Rough figures, taken from calculations and perturbed at random.

In this work, the work per unit area to separate the interface without relaxation for largely disordered Re3Ca/a-ZrO2 (remark: a learned potential made the glass) at the approximate r²SCAN level is about 3.90 J/m².
With the approximate r²SCAN functional, the work per unit area to separate the interface without relaxation for Nb3Cu/a-ZrO2 (remark: a learned potential made the glass) works out to 2.55 J/m².
With the approximate r²SCAN functional, the work per unit area to separate the interface without relaxation for Hf3Ti on amorphous ZrO2 (remark: a learned potential made the glass) works out to about 4.4 J/m².
Next is InMo on amorphous Al2O3 (remark: a learned potential made the glass), where approximate r²SCAN puts the work per unit area to separate the interface without relaxation at about 0.6 J/m².
For Bi/a-SiO2 (remark: a learned potential made the glass), the approximate r²SCAN work per unit area to separate the interface without relaxation is 0.49 J/m².
Approximate r²SCAN puts the work per unit area to separate the interface without relaxation for crystalline WN on amorphous HfO2 with 7 O/nm² between them (remark: a learned potential made the glass) at 4.74 J/m².
If you need the energy per unit area to separate the interface into unrelaxed slabs for ML MoTe2 contacted by Y(10-10) (remark: the sheet didn't stay whole), approximate r2SCAN+rVV10 gives about 1.8 J/m².
For the energy per unit area to separate the interface into unrelaxed slabs for ML WS2 contacted by Pd(111), the approximate r2SCAN+rVV10 value is about 1.64 J/m².
The approximate r2SCAN+rVV10 data give the energy per unit area to separate the interface into unrelaxed slabs for ML SnSe contacted by PdTe2 as about 0.56 J/m².
[approximate r²SCAN] The work per unit area to separate the interface without relaxation for Ru3V/a-SiO2 (remark: a learned potential made the glass) is about 1.18 J/m².
Approximate r2SCAN+rVV10 energy per unit area to separate the interface into unrelaxed slabs for ML BiOI contacted by TiTe2: about 0.32 J/m².
Estimated work per unit area to separate the interface without relaxation for Bi/a-ZrO2 (remark: a learned potential made the glass) (approximate r²SCAN): 0.55 J/m².
Property: work per unit area to separate the interface without relaxation; system: V3Ba/a-SiO2 (remark: a learned potential made the glass); approximate r²SCAN value: about 2.35 J/m².
The work per unit area to separate the interface without relaxation obtained with approximate r²SCAN for crystalline WYN2/a-HfO2, interfacial oxygen 4.5 nm⁻² (remark: a learned potential made the glass) is about 4.29 J/m².
